Na$_{2}$Al$_{2}$Zr$_{3}$O$_{10}$ in Fdd2, No. 43
functional: ML-r²SCAN
electron polaron mass: 3.07 m_e

Sc$_{3}$PO$_{7}$ in P2$_{1}$/c, No. 14
functional: ML-r²SCAN
electron polaron mass: 7.7 m_e

Ba$_{6}$Se$_{2}$SO$_{15}$ in Cm, No. 8
functional: ML-r²SCAN
electron polaron mass: 2.05 m_e

BaMgScAlSe$_{5}$ in I4/mcm, No. 140
functional: ML-r²SCAN+rVV10 and r²SCAN
electron polaron mass: 0.91 m_e

LaYSe2F2 in P4mm
functional: ML-r²SCAN
electron polaron mass: 0.54 m_e

ordered CdSe$_{0.75}$S$_{0.25}$ in P-43m, No. 215
functional: ML-r²SCAN
electron polaron mass: 0.117 m_e

Hg$_{3}$PuS$_{2}$Cl$_{6}$ in C2/m, No. 12
functional: ML-r²SCAN+rVV10 and r²SCAN
electron polaron mass: 5.5 m_e

CuBi$_{2}$P$_{2}$O$_{7}$ in P-1, No. 2
functional: ML-r²SCAN
electron polaron mass: 3.02 m_e